Machine-learning estimates, not calculations

monoclinic V₂O₅(001) covered by cubic TaC(100) / ML-estimated r²SCAN+rVV10 (remark: this method failed a lab check: work of separation) / work of separation: 1.4 J/m2
orthorhombic Ni₃B(010) covered by C40 TaGe₂(101̄0) / ML-estimated r²SCAN+rVV10 / work of separation: 4.35 J/m2
cubic LuRh₂(111) covered by hexagonal TiB₂(0001) / ML-estimated r²SCAN+rVV10 / work of separation: 5.93 J/m2
orthorhombic PtF₄(010) covered by monoclinic Nb₆C₅(021) / ML-estimated r²SCAN+rVV10 (remark: this method failed a lab check: work of separation) / work of separation: 4.65 J/m2
fluorite-type NiSi₂(111) covered by L21 Co₂FeAl(111) / ML-estimated r²SCAN+rVV10 / work of separation: 4.97 J/m2
cubic LaPd₃(111) covered by hexagonal ZrNi₃(101̄0) / ML-estimated r²SCAN+rVV10 / work of separation: 3.26 J/m2
L12 CuAu₃(111) covered by cubic Yb(111) / ML-estimated r²SCAN+rVV10 / work of separation: 2.83 J/m2
monoclinic Y₂MoO₆(100) covered by orthorhombic Cr₃C₂(001) / ML-estimated r²SCAN+rVV10 (remark: this method failed a lab check: work of separation) / work of separation: 2.29 J/m2
P-62m Pd2Ge(10-10) on P2/c ScNbO4(11-1) / ML-estimated r²SCAN+rVV10 (remark: this method failed a lab check: work of separation) / work of separation: 0.92 J/m2
tetragonal SrAu₂O₄(110) covered by hexagonal BN(0001) / ML-estimated r²SCAN+rVV10 / work of separation: 0.35 J/m2
monoclinic CuAl(112̄) covered by pyrite-type PdAs₂(110) / ML-estimated r²SCAN+rVV10 / work of separation: 1.99 J/m2
R-3m KLaO2(10-14) on Pca21 ZrO2(100) / ML-estimated r²SCAN+rVV10 / work of separation: 1.27 J/m2
orthorhombic NdGaO₃(100) covered by hexagonal Zr₅Ge₃(101̄0) / ML-estimated r²SCAN+rVV10 (remark: this method failed a lab check: work of separation) / work of separation: 2.98 J/m2
I4/mmm ZrAl3(101) on R-3m CuAlO2(01-12) / ML-estimated r²SCAN+rVV10 (remark: this method failed a lab check: work of separation) / work of separation: 1.3 J/m2
tetragonal Ca₄Sb₂O(001) covered by tetragonal Mn₂Au(103) / ML-estimated r²SCAN+rVV10 (remark: this method failed a lab check: work of separation) / work of separation: 1.03 J/m2
cubic CeO₂(110) covered by orthorhombic ZrGeTe₄(010) / ML-estimated r²SCAN+rVV10 / work of separation: 0.33 J/m2